{"formula": "Al4 Ca1 K1", "sg": "#6", "xc": "ML-DFT-r2SCAN", "RMS Fermi velocity [×10⁵ m/s]": 5.96}
{"formula": "K10 N1 O15 Si3 Sr1", "sg": "#2", "xc": "ML-DFT-HSE06", "estimated SOC-corrected band gap [eV]": 2.47}
{"formula": "Co1 F14 Rb8 Rh1", "sg": "#173", "xc": "ML-r²SCAN+U", "C13 [GPa]": 20}
{"formula": "Fe1 O6 P1 Si1", "sg": "#13", "case": "at 300 K", "xc": "ML-r²SCAN+U", "50% thermal conductivity accumulation frequency [cm^-1]": 60.3}
{"formula": "Ge2 Hf2 Pd1 Zn1", "sg": "#26", "xc": "ML-DFT-r2SCAN", "lowest plasmon energy ħω_pl [eV]": 17.7}
{"formula": "Ba1 S1 Te1 Zn1", "sg": "#160", "xc": "ML-r²SCAN+rVV10 and r²SCAN", "maximum shear piezoelectric coefficient d [pC/N]": 15.0}
{"formula": "C3H12SnP", "sg": "#11", "xc": "ML-r²SCAN+rVV10", "density-of-states mass of conduction electrons [m_0]": 1.78}
{"formula": "V4MgNiGe2", "sg": "R-3m", "xc": "ML-DFT-r2SCAN", "RMS Fermi velocity [×10⁵ m/s]": 2.51}